Output of a DFT surrogate for real and hypothetical materials

[ML-r²SCAN+rVV10] Cu4MgO4 (C2/m): formation energy = -1.13 eV/atom